# Neural-network predictions (not simulated directly)

* orthorhombic BaHf2O6Pb (112) surface (space group Imm2): ML-r²SCAN specific surface energy 1.26 J m⁻²
* cubic AgBiCs2O3 (100) surface (space group P2_13): ML-r²SCAN specific surface energy 0.25 J m⁻²